Note: every value here is a machine-learned estimate of the named method's result; none was calculated or measured. Some random noise has been added.

When FeGe on Ge(001) with one Mn atom in an interstitial position at the interface (remark: an idealized interface) is treated with ML-estimated r2SCAN, the segregation energy (best interface site versus semiconductor bulk, negative values favour pile-up) is about -2.9 eV.
Checked the ML-estimated r2SCAN dopant segregation energy (best interface site relative to the semiconductor interior, negative if the interface is preferred) for one Se atom in place of a host Si atom located at the Si(111)/Pt2Ge (Fe2P type) boundary (remark: an idealized interface) and got -1.6 eV.
For the Ga-on-Ge substitution located at the Ge(110)/YSi boundary (remark: an idealized interface), the dopant segregation energy at the ML-estimated r2SCAN level of theory is -0.39 eV.
System: an extra W atom between lattice sites placed at the YGa2-on-Si(001) interface (remark: an idealized interface); functional: ML-estimated r2SCAN; best-site segregation energy: about -1.9 eV.
Density functional theory with ML-estimated r2SCAN puts the best-site segregation energy (interface minus semiconductor interior) for one Pt atom in an interstitial position at the ScGe (CrB type)/SiGe(001) interface (remark: an idealized interface) at -1.4 eV.
The ML-estimated r2SCAN result for the best-site segregation energy (interface minus semiconductor interior) of Te substituting for Ge at the HfGe (FeB type)/Ge(110) interface (remark: an idealized interface) is about -2.0 eV.
For the segregation energy for the Mn_i defect at the interface of Al (fcc) on Si(111) (remark: an idealized interface), the ML-estimated r2SCAN value is about -2.8 eV.
At the ML-estimated r2SCAN level, the segregation energy for an extra Na atom between lattice sites at the buried interface of YPd3-covered Ge(111) (remark: an idealized interface) is -1.3 eV.
Note on an interface between ZrPt3 and Si(111) containing C substituting for Si (remark: an idealized interface): interfacial segregation energy (energy at the preferred interface site, taking the semiconductor interior as zero) with ML-estimated r2SCAN is 0.05 eV.
The ML-estimated r2SCAN interfacial segregation energy for Sb on a host lattice site at the plane of contact between Ti5Si3 and Ge(001) (remark: an idealized interface) is about -1.4 eV.
For the Hf_i defect at the Si(001) face beneath a layer of amorphous Si0.9Ge0.1O2 (remark: an idealized interface; a learned potential made the glass), ML-estimated r2SCAN gives the solute segregation energy (energy with the dopant at its preferred interface site less that with it in the semiconductor) as about -1.5 eV.
